* PbZr$_2$O$_2$N$_2$ (No. 161), V$_{N}$ defect: ML-r2SCAN with HSE06 band edges (remark: further charges may be stable) (0/−) thermodynamic transition level above the valence band edge 2.67 eV
* non-crystalline PTeSe (atomic ratio P:Te:Se = 16:22:62): ML-r2SCAN with HSE06's shift (remark: a learned potential made the glass; this method failed a lab check) estimated Tauc optical gap 1.06 eV
* non-crystalline GaSiS (atomic ratio Ga:Si:S = 10:45:45): ML-HSE06 (remark: a learned potential made the glass) estimated E$_{gap}$ (excl. tail states) 2.40 eV
* Nb$_2$AlC/InGaAs$_2$ (001) interface: ML-r2SCAN interfacial energy σ 0.36 J/m^2
* 1L-GeSe/Cd (0001) interface: ML-r2SCAN+rVV10 unrelaxed interfacial cleavage energy 0.55 J/m^2
* 1L-PdS$_2$/Ni (111) interface: ML-r2SCAN+rVV10 unrelaxed interfacial cleavage energy 2.01 J/m^2
* C$_{20}$H$_8$S$_2$ (No. 14): ML-r2SCAN and r2SCAN+rVV10 optical permittivity ε$_{opt}$ 4.26
* KNaLaNbO5 (P4/nmm), K on Na's site, in the growth that favours it most: ML-r2SCAN with HSE06 band edges (remark: further charges may be stable) defect formation enthalpy with the Fermi energy at midgap 0.77 eV
* rubidium titanium oxide (Rb$_2$TiO$_3$) (No. 14): ML-r2SCAN (remark: without LO-TO splitting) ω$_{max}$(Γ) 849 cm⁻¹
* 1L-GaSe/CoSi$_2$ (111) interface: ML-r2SCAN+rVV10 unrelaxed interfacial cleavage energy 0.32 J/m^2
* junction between GaAs and AlP$_{0.0625}$As$_{0.9375}$ (substrate: InP(001)): ML-HSE06 + spin-orbit coupling (remark: this method failed a lab check) barrier height for electrons going from GaAs to AlAs$_{0.9375}$P$_{0.0625}$ 0.33 eV
* junction between Sr$_{0.5}$Ba$_{0.5}$ZrO$_3$ and KNb$_{0.5}$Ta$_{0.5}$O$_3$ (substrate: KNbO$_3$(001)): an ML model of a dielectric-dependent hybrid + spin-orbit coupling (remark: this method failed a lab check) barrier height for holes going from Ba$_{0.5}$Sr$_{0.5}$ZrO$_3$ to KTa$_{0.5}$Nb$_{0.5}$O$_3$ -0.26 eV